bilayer YAsS3
functional: ML-r2SCAN+rVV10
remark: this method failed a lab check
work of separation: 0.25 J/m²

NaHf2N3 [Immm]
functional: ML-r2SCAN, quasi-harmonic to first order
mean linear thermal expansion at 300 K by r2SCAN: 8 10⁻⁶/K

Hf2ScSb (0 1 0) surface [Cmcm, no. 63]
functional: ML-r2SCAN meta-GGA
adsorption energy of O by r2SCAN: -1.7 eV

UWO5 [Pcca]
functional: ML-r2SCAN+U
predicted band gap: 0.9 eV